Compound, Functional, Valence offset (film less substrate) [eV]
P3̄m1 Mg₃Sb₂(0001)/P6̄2m CaAgAs(101̄0) heterojunction, ML-r²SCAN+rVV10 with HSE06 band edges, -0.5